Machine-learning estimates for real and hypothetical materials:

Formula, Space group, System, Theory, Remark, Result
GaSi2As, R3m, "point defect Vac_Si, at the allowed chemical potentials that minimize its formation energy", ML-r2SCAN+rVV10 with HSE06 band edges, further charges may be stable, energy of defect formation with the Fermi level at the gap centre 2.5 eV
AgCdAlTe3, Cm, "point defect Ti_Al, at the allowed chemical potentials that minimize its formation energy", ML-r2SCAN+rVV10 with HSE06 band edges, further charges may be stable, energy of defect formation with the Fermi level at the gap centre 1.1 eV
ordered Cd0.8Zn0.2Te, R3m, point defect Cu_Zn, "an ML model of the study of a defect (r2SCAN+rVV10, against HSE06's band edges, with one trapped carrier's self-interaction removed)", further charges may be stable, "E_form (mid-gap Fermi level, growth conditions favoring the defect) 0.1 eV"
ordered CdTe0.25Se0.75, Pmm2, point defect As_Te, "an ML model of the study of a defect (r2SCAN+rVV10, against HSE06's band edges)", further charges may be stable, "E_form (mid-gap Fermi level, growth conditions favoring the defect) 0.7 eV"
LaCuMg2Se4, Cmcm, "point defect Vac_Cu, at the allowed chemical potentials that minimize its formation energy", ML-r2SCAN+rVV10 with HSE06 band edges, further charges may be stable, energy of defect formation with the Fermi level at the gap centre -0.1 eV
ruthenium(IV) sulfide, Pa-3, "point defect F_S, at the allowed chemical potentials that minimize its formation energy", ML-r2SCAN with HSE06 band edges, further charges may be stable, energy of defect formation with the Fermi level at the gap centre 1.0 eV
sodium holmium tetrafluoride, C2/m, "point defect S_Ho, at the allowed chemical potentials that minimize its formation energy", ML-r2SCAN+rVV10 with HSE06 band edges, further charges may be stable, energy of defect formation with the Fermi level at the gap centre 2.5 eV
In4GeO4, P2_1/c, point defect Ni_i, "an ML model of the study of a defect (r2SCAN, against HSE06's band edges)", further charges may be stable, "E_form (mid-gap Fermi level, growth conditions favoring the defect) 1.3 eV"
KNbOCl4, C2, "point defect O_i, at the allowed chemical potentials that minimize its formation energy", ML-r2SCAN+rVV10 with HSE06 band edges, further charges may be stable, energy of defect formation with the Fermi level at the gap centre 1.9 eV
LaV3O9, P2_1/m, "point defect Mo_V, at the allowed chemical potentials that minimize its formation energy", ML-r2SCAN with HSE06 band edges, further charges may be stable, energy of defect formation with the Fermi level at the gap centre -0.4 eV
SrO, Pnma, "Sr vacancy, in the growth that favours it most", ML-r2SCAN+rVV10 with HSE06 band edges, further charges may be stable, energy of defect formation with the Fermi level at the gap centre 0.2 eV
Ba2MgWO6, Fm-3m, "F on O's site, in the growth that favours it most", ML-r2SCAN with HSE06 band edges, further charges may be stable, energy of defect formation with the Fermi level at the gap centre -0.6 eV